# Values estimated by a neural network for materials that may not exist

Calculations on the AlGaN (Al fraction 0.1875)/In$_{0.125}$Al$_{0.5}$Ga$_{0.375}$N interface, pseudomorphic on GaN(0001) with ML-HSE06+SOC yield a predicted band gap of the second layer of 3.62 eV.
Calculations on Al0.375Ga0.625As0.5625Sb0.4375/In0.0625Ga0.9375As0.8125P0.1875 on GaP0.875Sb0.125(110) with ML-HSE06+SOC yield a predicted band gap of the second layer of 1.45 eV.
With ML-HSE06+SOC, we obtain for the MgSSe (Se fraction 0.5)/GeSn (Sn fraction 0.125) interface, pseudomorphic on Al$_{0.4375}$Ga$_{0.5625}$P(001) a predicted band gap of the second layer of 0.254 eV.
With ML-HSE06+SOC, we obtain for the SiGe (Ge fraction 0.84375)/Ge interface, pseudomorphic on Si(001) a predicted band gap of the second layer of 0.462 eV.